Every entry in this file is a machine-learned estimate of what the listed functional would return, not a calculated or measured result. Some random noise has been added.

Applied to O at an interstitial site where Sb (arsenic type) meets Si(111) (remark: an idealized interface), ML-predicted r2SCAN gives the bulk-to-interface transfer energy (dopant energy at the best interface site minus that in the semiconductor) as -0.2 eV.
This section concerns interstitial Li held at a vacancy with one S on neighbouring lattice sites in Si (remark: all defects neutral), whose incremental interstitial binding energy in ML-predicted HSE06 is 1.8 eV.
ML-predicted r2SCAN+rVV10 predicts the work of separation (relaxed, with the impurity staying on whichever surface gives the lower energy) for an overlayer of Pb(111) on Ti-ended Mn5Si3-type Ti5Si3(10-11) with B at an areal density of 9.8 nm^-2 at the buried interface (remark: this method has passed no lab check, and failed one on pairs that react) to be about 1.2 J/m2.
Result for N at an interstitial site at the junction of Y2Au and Si(001) (remark: an idealized interface), ML-predicted r2SCAN level, segregation energy: -2.6 eV.
At the ML-predicted r2SCAN level, the segregation energy (best interface site versus semiconductor bulk, negative values favour pile-up) for an interstitial Pd atom in the interfacial region of Sr (fcc)/Ge(001) (remark: an idealized interface) is -2.5 eV.
The ML-predicted HSE06 number for the vacancy-dopant cluster binding energy (amount by which the neutral cluster lies below all its isolated neutral parts) of the vacancy-centred Sb3CV cluster in silicon is 5.11 eV.
In the case of an interface holding 7.4e14 O atoms per square centimetre between Cd(0001) and MnP-type NiGe(111) (remark: not checked against measurements), the work of separation (relaxed, with the impurity staying on whichever surface gives the lower energy) from ML-predicted r2SCAN is 1.0 J/m2.
Method: ML-predicted HSE06; property: neutral-pair binding energy; structure: a defect pair in silicon with one Bi atom in place of a host Si atom next to a single Y atom replacing Si; value: 2.2 eV.
Note on a complex of one F atom in place of a host O atom and Mn at an interstitial site at nearest-neighbour separation in Ga2O3 (remark: all defects neutral): defect-pair binding energy with ML-predicted HSE06 is about -0.44 eV.
For the neutral binding energy (referenced to the two isolated neutral defects, positive if pairing is favoured) of a pair of adjacent defects in monolayer MoS2 comprising the N adatom and a single C atom replacing Mo, ML-predicted HSE06 yields 1.72 eV.
Within the ML-predicted r2SCAN approximation, the segregation energy (minimum dopant energy over interface sites minus its energy within the semiconductor) for the Au/Ge(110) heterointerface hosting a substitutional C atom (remark: an idealized interface) takes the value about -0.2 eV.
System: a complex of a single Cr interstitial and Ni at an interstitial site at nearest-neighbour separation in ZrO2 (P21/c); functional: ML-predicted HSE06; pair binding strength (energy by which the neutral pair lies below its separate neutral constituents): about 0.2 eV.
We consider a single Pt interstitial at the amorphous Sc0.9Hf0.1O1.55/Si(001) interface (remark: an idealized interface; a learned potential made the glass), for which the ML-predicted r2SCAN bulk-to-interface transfer energy (dopant energy at the best interface site minus that in the semiconductor) is -0.2 eV.
Modelling the interface between W(110) and Ta2C(01-11) (anti-CdI2 structure) containing Cl at a dose of 1.0e15 cm^-2 (remark: not checked against measurements) with ML-predicted r2SCAN, one finds that the relaxed separation energy per unit area is about 1.0 J/m².
Density functional theory with ML-predicted HSE06 puts the neutral complex binding energy for the first-neighbour pair formed by Mg at a site normally held by Ge and a single C atom replacing Ge in germanium at 1.1 eV.
Within ML-predicted r2SCAN+rVV10, the relaxed adhesion energy (work per area to split the interface, minimized over which surface keeps the impurity) for Cu(001)/rhombohedral oxyfluoride-type YOF(0001) with a sheet density of 1.1e15 B atoms per cm² between film and substrate (remark: this method failed a lab check: a work of adhesion's change between two substrates) comes to 0.5 J/m².
ML-predicted r2SCAN best-site segregation energy (interface minus semiconductor interior) for a single Al atom replacing Ge at the buried interface of Ru-covered Ge(001) (remark: an idealized interface): about -1.5 eV.
